Machine-learning estimates, not calculations

Li substituting for Hf directly beside Li at a site normally held by Hf in baddeleyite-type HfO2 was studied in ML-estimated HSE06 (remark: shallow levels aren't counted), where its transition level above valence band (+1/0) equals 0.57 eV.